Q: What does ML-HSE06, on the structure from r2SCAN give for V<sub>3</sub>Si<sub>2</sub>O<sub>8</sub> (space group P2<sub>1</sub>/c, #14)?
A: The clamped-ion dielectric permittivity ε(∞) is 4.78.

Task: estimate the ML-hybrid DFT (HSE06) result for FeCuHoBaO<sub>5</sub> (space group P4mm, #99).
Answer: clamped-ion dielectric permittivity ε(∞) 4.78

Q: What does ML-hybrid DFT (HSE06) give for SmFrS<sub>2</sub> (space group R-3m, #166)?
A: The clamped-ion dielectric permittivity ε(∞) is 4.64.

Task: estimate the ML-DFT (r2SCAN) result for ZnCdLi<sub>5</sub>As<sub>3</sub> (space group Pc, #7).
Answer: electronic part of the relative permittivity at the r²SCAN level 9.1